Crystal & Space group & Theory & Resistivity at 300 K [μΩ cm] \\
\hline
Pd$_{2}$CsAs$_{2}$ & R3c & ML-PBEsol & 43.8 \\